Estimates from a network trained on simulations for materials that may not exist.

Compound & Symmetry & Functional & Bulk modulus [GPa] \\
\hline
La2IrSn8 & P4/mmm & ML-DFT (r2SCAN) & 68 \\
MoNi & P4/nmm & ML-DFT (PBEsol) & 258 \\
Zr4Tl7GaTe4O24 & P-1 & ML-DFT (PBEsol) & 103 \\
CdI2Cl3 & P1 & ML-r²SCAN+rVV10 & 14 \\
SrPd4In & F-43m & ML-DFT (r2SCAN) & 108 \\
Mo3C2 & Cmcm & ML-DFT (r2SCAN) & 325 \\
Ba5MgGa2 & I4/mcm & ML-DFT (r2SCAN) & 16 \\
Ti3NiP6Os2 & I41/amd & ML-DFT (r2SCAN) & 183 \\
Ta2Ti4N5 & P-3m1 & ML-DFT (r2SCAN) & 292 \\
Cu2TiF8 & Pbcn & ML-r²SCAN+U & 54 \\
Pt2AuS4 & P2/m & ML-DFT (r2SCAN) & 88 \\
ScW & P2/m & ML-DFT (r2SCAN) & 119 \\